Surrogate-model predictions

Q: What does surrogate HSE06 give for a substitutional Sb impurity at the Mg site neighboring H at an interstitial site in magnesium oxide (Fm-3m, cubic) (remark: shallow levels aren't counted)?
A: The (4+/2+) defect level below the bottom of the conduction band is 4.26 eV.

Q: What does surrogate HSE06 give for Ga on O's site next to Y on Zr's site in monoclinic ZrO2 (P21/c) (remark: shallow levels aren't counted)?
A: The (2+/0) defect level below the bottom of the conduction band is 2.25 eV.